A fitted model's guesses for possibly hypothetical materials (not first-principles results):

We ran ML-r²SCAN with HSE06 band edges on an YIn contact on InAlAs2(001) (remark: this method failed a lab check) and found that its n-type SBH is 0.16 eV. When an InP3 contact on CdSe(000-1) is calculated with ML-r²SCAN with HSE06 band edges (remark: this method failed a lab check), the n-type SBH is 0.19 eV. When a Ta3B4 contact on AlP(001) is calculated with ML-r²SCAN with HSE06 band edges (remark: this method failed a lab check), the n-type SBH is 0.65 eV. When a LaSe contact on InAlP2(001) is calculated with ML-r²SCAN with HSE06 band edges (remark: this method failed a lab check), the n-type SBH is 1.16 eV. We ran ML-r²SCAN with HSE06 band edges on HfPd3 on Si(111), with segregated Ge (remark: this method failed a lab check) and found that its n-type SBH is 0.58 eV. We ran ML-r²SCAN with HSE06 band edges on a Ti5Ge3 contact on Ge(001) (remark: this method failed a lab check) and found that its n-type SBH is 0.58 eV. We ran ML-r²SCAN with HSE06 band edges on a LaZn4 contact on 6H-SiC(0001) (remark: this method failed a lab check) and found that its n-type SBH is 0.93 eV. When a ScPd2Ga contact on H-terminated diamond(001) is calculated with ML-r²SCAN with HSE06 band edges (remark: this method failed a lab check), the n-type SBH is 4.72 eV. We ran ML-r²SCAN with HSE06 band edges on a Fe contact on ZnO(000-1) (remark: this method failed a lab check) and found that its n-type SBH is -0.09 eV. When MoIr3 on AlN(0001) is calculated with ML-r²SCAN with HSE06 band edges (remark: this method failed a lab check), the n-type SBH is 3.40 eV. We ran ML-r²SCAN with HSE06 band edges on an YIr2 contact on β-Ga2O3(100) (remark: this method failed a lab check) and found that its n-type SBH is 0.28 eV. When a ScPd3 contact on diamond(001) is calculated with ML-r²SCAN with HSE06 band edges (remark: this method failed a lab check), the n-type SBH is 4.30 eV. When a NbPd3 contact on Si(111) is calculated with ML-r²SCAN with HSE06 band edges (remark: this method failed a lab check), the n-type SBH is 0.60 eV. We ran ML-r²SCAN with HSE06 band edges on a LaPd3 contact on Si(001), with Ga segregated at the interface (remark: this method failed a lab check) and found that its n-type SBH is 0.53 eV. When a CuS2 contact on AlN(10-10) is calculated with ML-r²SCAN with HSE06 band edges (remark: this method failed a lab check), the n-type SBH is 2.97 eV. When a WIr3 contact on c-BN(110) is calculated with ML-r²SCAN with HSE06 band edges (remark: this method failed a lab check), the n-type SBH is 3.18 eV. When an YIn contact on Si(110) is calculated with ML-r²SCAN with HSE06 band edges (remark: this method failed a lab check), the n-type SBH is 0.39 eV. When TiNi on Cd2SeTe(110) is calculated with ML-r²SCAN with HSE06 band edges (remark: this method failed a lab check), the n-type SBH is -0.33 eV. When an AuIn2 contact on AlSb(001) is calculated with ML-r²SCAN with HSE06 band edges (remark: this method failed a lab check), the n-type SBH is 1.04 eV. We ran ML-r²SCAN with HSE06 band edges on Cr3Ga on InGaP2(001) (remark: this method failed a lab check) and found that its n-type SBH is 0.80 eV. We ran ML-r²SCAN with HSE06 band edges on NiAs on ZnO(000-1) (remark: this method failed a lab check) and found that its n-type SBH is 0.47 eV. When HfCo on GaSb(001) is calculated with ML-r²SCAN with HSE06 band edges (remark: this method failed a lab check), the n-type SBH is 0.30 eV. We ran ML-r²SCAN with HSE06 band edges on a Pd5B2 contact on F-terminated diamond(110) (remark: this method failed a lab check) and found that its n-type SBH is 0.82 eV. We ran ML-r²SCAN with HSE06 band edges on an Y5Si3 contact on AlGaN2(10-10) (remark: this method failed a lab check) and found that its n-type SBH is 1.68 eV. When PdSn on AlGaN2(0001) is calculated with ML-r²SCAN with HSE06 band edges (remark: this method failed a lab check), the n-type SBH is 1.73 eV. When TaSn2 on diamond(110) is calculated with ML-r²SCAN with HSE06 band edges (remark: this method failed a lab check), the n-type SBH is 4.26 eV. We ran ML-r²SCAN with HSE06 band edges on Zr2Cu on 6H-SiC(000-1) (remark: this method failed a lab check) and found that its n-type SBH is 1.03 eV. We ran ML-r²SCAN with HSE06 band edges on an Ir2Si contact on ZnSe(001) (remark: this method failed a lab check) and found that its n-type SBH is 1.28 eV. When a ScB12 contact on BP(110) is calculated with ML-r²SCAN with HSE06 band edges (remark: this method failed a lab check), the n-type SBH is 1.22 eV. When a Pt2Sn3 contact on ZnSe(110) is calculated with ML-r²SCAN with HSE06 band edges (remark: this method failed a lab check), the n-type SBH is 1.08 eV. When a NiAs2 contact on α-Ga2O3(0001) is calculated with ML-r²SCAN with HSE06 band edges (remark: this method failed a lab check), the n-type SBH is 1.91 eV. When Mo2B on AlGaN2(0001) is calculated with ML-r²SCAN with HSE06 band edges (remark: this method failed a lab check), the n-type SBH is 1.48 eV.